Estimates, from a fitted model

Columns: ML-estimated E_g [eV]; ML-estimated formation enthalpy [eV/atom]; ML-estimated polycrystalline bulk modulus [GPa]; ML-estimated melting temperature [K]
PH₁₀C₆S₀.₀₃O₂.₉₇: 4.36 -0.35 11.0 352
Ba₂TiO₃F₂: 3.49 -3.6 73 1659
Zn₀.₉₅In₀.₀₅S: 3.47 -1.0 74 1771
LaSbO₃: 2.99 -2.7 75 1525
Bi₂CoWO₇: 2.24 -1.7 97 1368
Cs₁.₈Li₀.₂PbO₂: 2.60 -1.4 21.4 909
TiMnS₃: 0.85 -1.3 55 1366
Fe0.75Al0.25PO4: 3.00 -2.4 79 1287